BaAsH7 (P-1)
functional: ML-HSE06
electronic part of the relative permittivity (εel): 3.31